# ML estimates for real and hypothetical materials (not calculations)

formula & symmetry & method & ΔH$_{f}$ [eV/atom] \\
\hline
ScTaSnGeSe$_{8}$ & Pmma & ML-r2SCAN+U & -0.80 \\
AgMnTaS$_{4}$ & Imma & ML-rev-vdW-DF2 & -0.67 \\
UHf2N3 & Pnma & ML-r2SCAN & -1.77 \\
Hf$_{4}$Al$_{7}$In$_{21}$Rh$_{8}$ & P$\bar{4}$m2 & ML-r2SCAN & -0.43 \\